# Values estimated by a neural network for possibly hypothetical materials (not calculations)

When amorphous Si80N18Al2 oxynitride with 64% N is calculated with ML-r2SCAN with HSE06's shift (remark: a learned potential made the glass; this method failed a lab check), the estimated Tauc gap is 4.63 eV.
We ran ML-r2SCAN with HSE06's shift on silicon aluminum phosphorus oxide glass (Si₀.₅₇Al₀.₃₅P₀.₀₈O₁.₈₆₅) (remark: a learned potential made the glass; this method failed a lab check) and found that its estimated Tauc gap is 6.73 eV.
When Se-Te-Sb-Si glass (33 at.% Te, 13 at.% Sb and 6 at.% Si, balance Se) is calculated with ML-r2SCAN with HSE06's shift (remark: a learned potential made the glass; this method failed a lab check), the estimated Tauc gap is 0.89 eV.
We ran ML-r2SCAN with HSE06's shift on amorphous Zr84Ta16 oxide (remark: a learned potential made the glass; this method failed a lab check) and found that its estimated Tauc gap is 4.92 eV.